Approximate values from a learned model for possibly hypothetical materials (not calculations).

ML-r²SCAN+rVV10 predicts that the BiF3(010) [Pnma]/NaHoS2(10-14) [R-3m] interface (remark: this method failed a lab check) has an ideal work of separation (W_sep) of 0.94 J/m2.
ML-r²SCAN+rVV10 predicts that the NbRu(101) [P4/mmm]/BiVO4(110) [C2/c] interface (remark: this method failed a lab check) has an ideal work of separation (W_sep) of 2.32 J/m2.
ML-r²SCAN+rVV10 predicts that the LaH2(111) [Fm-3m]/W2GaN(0001) [P6_3/mmc] interface (remark: this method failed a lab check) has an ideal work of separation (W_sep) of 2.86 J/m2.
ML-r²SCAN+rVV10 gives the TaN(10-10) [P-62m]/RbDyO2(0001) [R-3m] interface, coincidence cell 2 (remark: this method failed a lab check) an ideal work of separation (W_sep) of 0.49 J/m2.
ML-r²SCAN+rVV10 predicts that the YGa2(0001) [P6/mmm]/CrO2(100) [P4_2/mnm] interface (remark: this method failed a lab check) has an ideal work of separation (W_sep) of 4.84 J/m2.
ML-r²SCAN+rVV10 gives the GeO2(110) [P4_2/mnm]/SrPd5(10-10) [P6/mmm] interface (remark: this method failed a lab check) an ideal work of separation (W_sep) of 1.66 J/m2.
ML-r²SCAN+rVV10 predicts that Fm-3m HoS(100) on P4/nmm LaSF(001), fit 2 (remark: this method failed a lab check) has an ideal work of separation (W_sep) of 0.99 J/m2.
ML-r²SCAN+rVV10 gives the NaH(100) [Fm-3m]/Ta2Te3(20-1) [C2/m] interface, coincidence cell 2 (remark: this method failed a lab check) an ideal work of separation (W_sep) of 0.21 J/m2.
ML-r²SCAN+rVV10 gives the ZnS(10-10) [P6_3mc]/GaN(10-10) [P6_3mc] interface (remark: this method failed a lab check) an ideal work of separation (W_sep) of 1.14 J/m2.
ML-r²SCAN+rVV10 predicts that F-43m TaRuSb(100) on I-42d CuGaSe2(110) (remark: this method failed a lab check) has an ideal work of separation (W_sep) of 1.57 J/m2.
ML-r²SCAN+rVV10 predicts that the ZrN(100) [Fm-3m]/BaMoO4(001) [I4_1/a] interface (remark: this method failed a lab check) has an ideal work of separation (W_sep) of 1.22 J/m2.
ML-r²SCAN+rVV10 gives the CoS2(100) [Pa-3]/LiF(100) [Fm-3m] interface (remark: this method failed a lab check) an ideal work of separation (W_sep) of 0.33 J/m2.
ML-r²SCAN+rVV10 predicts that F-43m BP(110) on Fm-3m PbS(110) (remark: this method failed a lab check) has an ideal work of separation (W_sep) of 0.89 J/m2.
ML-r²SCAN+rVV10 predicts that the Ti3AlN(100) [Pm-3m]/Ga2O3(100) [C2/m] interface (remark: this method failed a lab check) has an ideal work of separation (W_sep) of 2.43 J/m2.
ML-r²SCAN+rVV10 gives the Sn(110) [I4_1/amd]/NiSi3P4(100) [I-42m] interface (remark: this method failed a lab check) an ideal work of separation (W_sep) of 1.25 J/m2.
ML-r²SCAN+rVV10 gives R-3m PtCoO2(0001) on Cmcm Sr2Ta2O7(010) (remark: this method failed a lab check) an ideal work of separation (W_sep) of 1.79 J/m2.